Surrogate-model predictions

With estimated r²SCAN+rVV10, we obtain for K(110) [Im-3m] on a Hf(0001) [P63/mmc] substrate a work per unit area to separate the interface into two free surfaces of 0.94 J/m^2.
With estimated r²SCAN+rVV10, we obtain for Y4C5(100) [Pbam] on a Bi2Se3(0001) [R-3m] substrate (remark: this method failed a lab check: work of separation) a work per unit area to separate the interface into two free surfaces of 1.18 J/m^2.
Calculations on LaCuOS(102) [P4/nmm] on a KMgF3(100) [Pm-3m] substrate with estimated r²SCAN+rVV10 yield a work per unit area to separate the interface into two free surfaces of 0.92 J/m^2.
Calculations on C2/m TaSb2(10-1) on P63/mmc Ru(0001) with estimated r²SCAN+rVV10 yield a work per unit area to separate the interface into two free surfaces of 2.45 J/m^2.
Calculations on As2Te3(001) [C2/m] on a KLaTe2(0001) [R-3m] substrate with estimated r²SCAN+rVV10 yield a work per unit area to separate the interface into two free surfaces of 0.22 J/m^2.
Calculations on PdAs2(111) [Pa-3] on a Cs2HgO2(101) [I4/mmm] substrate with estimated r²SCAN+rVV10 (remark: this method failed a lab check: work of separation) yield a work per unit area to separate the interface into two free surfaces of 0.39 J/m^2.
With estimated r²SCAN+rVV10, we obtain for Cmcm BaPd(010) on P63/mmc Ti(10-10) a work per unit area to separate the interface into two free surfaces of 1.95 J/m^2.
Calculations on In(001) [I4/mmm] on a ScSb(100) [Fm-3m] substrate with estimated r²SCAN+rVV10 yield a work per unit area to separate the interface into two free surfaces of 0.83 J/m^2.
Calculations on HfMo2(100) [Fd-3m] on an Ir(100) [Fm-3m] substrate with estimated r²SCAN+rVV10 yield a work per unit area to separate the interface into two free surfaces of 6.38 J/m^2.
With estimated r²SCAN+rVV10, we obtain for Zr2InN(0001) [P63/mmc] on a Mg4Nb2O9(0001) [P-3c1] substrate (remark: this method failed a lab check: work of separation) a work per unit area to separate the interface into two free surfaces of 0.84 J/m^2.
With estimated r²SCAN+rVV10, we obtain for P63/mmc Ru(10-10) on P42/mnm MgH2(110) (remark: this method failed a lab check: work of separation) a work per unit area to separate the interface into two free surfaces of 2.7 J/m^2.
With estimated r²SCAN+rVV10, we obtain for NbAs(001) [I41md] on a SnSe(010) [Cmcm] substrate (remark: this method failed a lab check: work of separation) a work per unit area to separate the interface into two free surfaces of 2.82 J/m^2.
Calculations on K2O(110) [Fm-3m] on a CdSe(110) [F-43m] substrate with estimated r²SCAN+rVV10 yield a work per unit area to separate the interface into two free surfaces of 1.12 J/m^2.
Calculations on Fm-3m HfN(100) on R-3m YOF(0001) with estimated r²SCAN+rVV10 (remark: this method failed a lab check: work of separation) yield a work per unit area to separate the interface into two free surfaces of 1.15 J/m^2.
Calculations on PtGe2(110) [Pnnm] on a RuS2(100) [Pa-3] substrate with estimated r²SCAN+rVV10 (remark: this method failed a lab check: work of separation) yield a work per unit area to separate the interface into two free surfaces of 1.31 J/m^2.
Calculations on Co2Al9(011) [P21/c] on a Tl(0001) [P63/mmc] substrate with estimated r²SCAN+rVV10 yield a work per unit area to separate the interface into two free surfaces of 1.29 J/m^2.
With estimated r²SCAN+rVV10, we obtain for Sn(100) [I41/amd] on a NaTmS2(10-14) [R-3m] substrate (remark: this method failed a lab check: work of separation) a work per unit area to separate the interface into two free surfaces of 0.64 J/m^2.
With estimated r²SCAN+rVV10, we obtain for Pm-3m NdCd(100) on I41/amd Sn(110) a work per unit area to separate the interface into two free surfaces of 2.23 J/m^2.
Calculations on P6/mmm AlB2(10-12) on Fmmm Cs2P3(001) with estimated r²SCAN+rVV10 (remark: this method failed a lab check: work of separation) yield a work per unit area to separate the interface into two free surfaces of 0.37 J/m^2.
Calculations on P-4m2 CdZnTe2(100) [zincblende (110)] on I-4 BPO4(100) with estimated r²SCAN+rVV10 yield a work per unit area to separate the interface into two free surfaces of 0.44 J/m^2.
Calculations on CaTe(100) [Fm-3m] on a Ba2PCl(10-14) [R-3m] substrate with estimated r²SCAN+rVV10 yield a work per unit area to separate the interface into two free surfaces of 0.87 J/m^2.
Calculations on Rb2TeCl6(100) [Fm-3m] on a Li3Sb(100) [Fm-3m] substrate with estimated r²SCAN+rVV10 yield a work per unit area to separate the interface into two free surfaces of 0.84 J/m^2.
With estimated r²SCAN+rVV10, we obtain for Hf3Al3C5(0001) [P63/mmc] on a Ni3Ge(111) [Pm-3m] substrate a work per unit area to separate the interface into two free surfaces of 3.7 J/m^2.
With estimated r²SCAN+rVV10, we obtain for Li(110) on Si-ended La2SiO5(010) (X1 oxyorthosilicate structure) (remark: this method failed a lab check: a work of adhesion's change between two substrates) a reversible work per unit area to separate the interface into two free surfaces of 1.03 J/m^2.